A fitted model's guesses for possibly hypothetical materials (not calculations):

Calculations on RhSc (space group No. 191) with ML-r²SCAN yield a luminous transmittance T_lum for a 10 nm thin film of 30.2 %.
Calculations on Ti2CFe (space group Fm-3m) with ML-r²SCAN yield a DOS at EF of 0.424 per eV per atom.
With ML-HSE, we obtain for Cd6B2AsPS7O7 (space group No. 5) a refractive index anisotropy (Δn) of 0.112.
With ML-r²SCAN, we obtain for La3Ni4Al2 (space group No. 12) a R(650 nm) of 56.9 %.